According to ML-r2SCAN shifted to the HSE06 gap, Na2La2Sn3O10 (Pm) has a refractive index n in the crystallographic c direction at λ = 589 nm of 2.0. According to ML-r2SCAN shifted to the HSE06 gap, NaLa2NS2 (P-3m1) has a refractive index n in the crystallographic c direction at λ = 589 nm of 2.5. At the ML-r2SCAN shifted to the HSE06 gap level, LiCuZnF6 (P42nm) shows a refractive index n in the crystallographic c direction at λ = 589 nm of 1.8. At the ML-r2SCAN+rVV10 shifted to the HSE06 gap level, TiSiS3 (Pnma) shows a refractive index n in the crystallographic c direction at λ = 589 nm of 2.9. According to ML-r2SCAN+rVV10 shifted to the HSE06 gap, CsBi2Ag3S5 (Cmcm) has a refractive index n in the crystallographic c direction at λ = 589 nm of 3.5. At the ML-r2SCAN+rVV10 shifted to the HSE06 gap level, K2OsCl4F2 (I4/mmm) shows a refractive index n in the crystallographic c direction at λ = 589 nm of 1.8. At the ML-r2SCAN+rVV10 shifted to the HSE06 gap level, ScGaHfO5 (P2/m) shows a refractive index n in the crystallographic c direction at λ = 589 nm of 1.9. At the ML-r2SCAN+rVV10 shifted to the HSE06 gap level, NaH2SI (Pmma) shows a refractive index n in the crystallographic c direction at λ = 589 nm of 1.8. According to ML-r2SCAN+rVV10 shifted to the HSE06 gap, Ba5Al2S8 (Cmce) has a refractive index n in the crystallographic c direction at λ = 589 nm of 2.3. At the ML-r2SCAN+U shifted to the HSE06 gap level, La2CeBiS4F4 (P-1) shows a refractive index n in the crystallographic c direction at λ = 589 nm of 2.2. At the ML-r2SCAN+U shifted to the HSE06 gap level, LaYMo2O7 (I4_1/a) shows a refractive index n in the crystallographic c direction at λ = 589 nm of 2.3. According to ML-r2SCAN+rVV10 shifted to the HSE06 gap, LuOAt (Pma2) has a refractive index n in the crystallographic c direction at λ = 589 nm of 2.2. According to ML-r2SCAN shifted to the HSE06 gap, Zn3SnSe2F6 (P-3m1) has a refractive index n in the crystallographic c direction at λ = 589 nm of 1.9. According to ML-r2SCAN+rVV10 shifted to the HSE06 gap, CsScP2SeS6 (C2) has a refractive index n in the crystallographic c direction at λ = 589 nm of 2.3. At the ML-r2SCAN+rVV10 shifted to the HSE06 gap level, Bi3GaTe6 (Cmc2_1) shows a refractive index n in the crystallographic c direction at λ = 589 nm of 5.0. At the ML-r2SCAN+rVV10 shifted to the HSE06 gap level, Na2NiSe2 (Immm) shows a refractive index n in the crystallographic c direction at λ = 589 nm of 2.3. According to ML-r2SCAN+rVV10 shifted to the HSE06 gap, rubidium phosphide (P6_3cm) has a refractive index n in the crystallographic c direction at λ = 589 nm of 2.7. According to ML-r2SCAN+rVV10 shifted to the HSE06 gap, RbAgZrCl6 (P-3m1) has a refractive index n in the crystallographic c direction at λ = 589 nm of 1.8. According to ML-r2SCAN shifted to the HSE06 gap, Ba2Na2Ac2Sc2Se7S2 (P-1) has a refractive index n in the crystallographic c direction at λ = 589 nm of 2.5. At the ML-r2SCAN+rVV10 shifted to the HSE06 gap level, CsSr4SbC3 (Pbam) shows a refractive index n in the crystallographic c direction at λ = 589 nm of 3.0. According to ML-r2SCAN shifted to the HSE06 gap + SOC, Bi2OSe2 (Ibam) has a refractive index n in the crystallographic c direction at λ = 589 nm of 4.7. At the ML-r2SCAN+rVV10 shifted to the HSE06 gap level, SrCa2Te3 (P-3m1) shows a refractive index n in the crystallographic c direction at λ = 589 nm of 2.6. According to ML-r2SCAN shifted to the HSE06 gap, RbMgAlCl6 (Imma) has a refractive index n in the crystallographic c direction at λ = 589 nm of 1.7. At the ML-r2SCAN+rVV10 shifted to the HSE06 gap level, Cs2NbBr5Cl (I4mm) shows a refractive index n in the crystallographic c direction at λ = 589 nm of 2.0.